In place of calculations or measurements, all entries below give a machine-learned model's estimate of what the named method would yield. Some random noise has been added.

We report the ML-HSE06 total binding energy (neutral cluster relative to all its separate neutral parts, positive if bound) for the dopant-decorated vacancy Sb2Ge2V in Si as 3.8 eV.
According to ML-HSE06, the trapping energy (energy released when the neutral cluster binds one more neutral interstitial) for one Mn atom in an interstitial position added to a vacancy with two B on neighbouring lattice sites in diamond cubic Si (Fd-3m) equals 3.83 eV.
For reference, the ML-HSE06 interstitial trapping energy for a dopant-vacancy complex of composition MgV in Si with interstitial Ag attached (remark: all defects neutral) is 3.4 eV.
The short answer is that the ML-HSE06 pair binding energy for neutral defects (energy released on pairing) for the Au-Li pair (Au_Ge–Li_Si) in zinc-blende SiGe (ordered mixed crystal) is 1.3 eV.
The ML-HSE06 functional places the pair binding energy for neutral pair from neutral constituents (> 0 is attractive) for the W_{i}–Te_{Ge} complex in germanium (Ge) at 0.7 eV.
Our ML-HSE06 estimate of the binding energy of the complex (positive means attraction) for neutral pair from neutral constituents for a Se-for-Si substitution adjacent to the Ni interstitial (Se_Si–Ni_i) in zinc-blende SiGe (F-43m, an ordered alloy) is about 0.9 eV.
With exchange and correlation described by ML-HSE06, the binding energy of the added interstitial for an extra Ti atom between lattice sites held at a complex of one vacancy and four Ge on adjoining lattice sites in diamond cubic Si (Fd-3m) (remark: all defects neutral) is 3.13 eV.
The predicted pair binding energy (positive = bound) for neutral defects for the W interstitial paired with Ba on the Ge site in zinc-blende SiGe (alloy with ordered site occupancy), using ML-HSE06, is about 2.2 eV.
Our ML-HSE06 estimate of the interstitial trapping energy for diamond cubic Si (Fd-3m) containing an extra Nb atom between lattice sites attached to a vacancy with three C on neighbouring lattice sites (remark: all defects neutral) is 4.1 eV.
As for Fe on Si's site next to Re on Si's site in zinc-blende SiGe (F-43m, an ordered alloy), the pairing energy for neutral pair from neutral constituents (positive = bound) with ML-HSE06 comes out at 0.89 eV.
Result for a vacancy with one Sn and three Be on neighbouring lattice sites in diamond cubic Si (Fd-3m) (remark: all defects neutral), ML-HSE06 level, total binding energy: 5.3 eV.
The table lists the ML-HSE06 sequential binding energy (energy with which the preformed neutral cluster holds one further neutral interstitial) for the complex formed when the Cr interstitial joins a vacant site bordered by three Sb in substitutional positions in Si-I as 1.76 eV.
The ML-HSE06 functional places the binding energy of the complex (energy cost of separating the pair) for neutral pair from neutral constituents for boron at an interstitial site adjacent to indium replacing germanium in zinc-blende Si0.5Ge0.5 (an ordered alloy) at about 1.77 eV.
